These calculated values have been blurred a little, so none is exact.

For the C-decorated Cu Σ5(310) grain boundary (one C atom in each of interstitial voids 1 and 2), the approximate r²SCAN (VASP, on a learned potential's structure, cutoff ev: 450, mesh ang: 32) segregation energy per defect is -0.81 eV.
Entry for a Σ13(510) boundary in molybdenum with carbon occupying interstice 1 and oxygen replacing the host atom at the loose site: approximate r²SCAN (VASP, on a learned potential's structure, cutoff ev: 450, mesh ang: 32, semicore: True) segregation energy per defect = about -1.89 eV.
In the case of a Σ3(111) grain boundary in Co with N for its tight atom, in a 4-fold cell, the segregation energy per defect from approximate r²SCAN (VASP, cutoff ev: 450, mesh ang: 32) is about 0.44 eV.
For the second structural variant of the Σ9(114) W boundary with Cl segregated to the spacious substitutional site, approximate HSE06 (Ansatz, on a learned potential's structure, mesh ang: 24) gives the segregation energy per defect as -2.4 eV.
Next is a 4-fold supercell of the copper Σ3(111) grain boundary containing an open-site vacancy and a compressed-site vacancy, where approximate DFT (r2SCAN) puts the segregation energy per defect at about -0.17 eV.
Question: For the Σ5(310) grain boundary of Ir doped interstitially with C at site 1, what is the segregation energy per defect in approximate DFT (r2SCAN)? Answer: about -1.5 eV.
For a Σ13(320) grain boundary in Rh with S at interstitial site 1, Si at the roomy substitutional site and S at the tight substitutional site, the segregation energy per defect at the approximate r²SCAN (VASP, on a learned potential's structure, mesh ang: 32) level of theory is -1.50 eV.
We consider a (20-23) GB in Ru interstitially doped with O at positions 1 and 3, for which the approximate r²SCAN (Ansatz, on a learned potential's structure, mesh ang: 32) segregation energy per defect is -2.07 eV.
Our approximate r²SCAN (Ansatz, relaxing) estimate of the segregation energy per defect for a Σ7(111) twist GB in iridium containing substitutional chlorine at the expanded site is -2.03 eV.
If approximate DFT (r2SCAN) is used for a Σ17(530) grain boundary in Cu with C at both interstitial site 2 and the loose substitutional site, the resulting segregation energy per defect is about -0.96 eV.
In the approximate LDA (Quantum ESPRESSO, on a learned potential's structure) description of a Σ11(113) grain boundary in Ir with H in hole 1 and H in hole 2 and F for its roomy atom and B for its tight atom, in a 2-fold cell, the segregation energy per defect is about -0.73 eV.
For the segregation energy per defect for a Σ11(113) grain boundary in Cu with C in hole 2 and S for its roomy atom, in a 4-fold cell, the approximate r²SCAN (Ansatz, relaxing) value is -0.48 eV.
If you need the segregation energy per defect for the C-decorated Cu Σ5(310) grain boundary (one C atom in each of interstitial voids 1 and 2), approximate r²SCAN (VASP, on a learned potential's structure, cutoff ev: 450, mesh ang: 32) gives -0.33 eV.
Approximate DFT (r2SCAN) predicts the segregation energy per defect for the Mo Σ3(112) GB with O (site 1) and C (site 2) interstitials in a 2× supercell to be -1.8 eV.
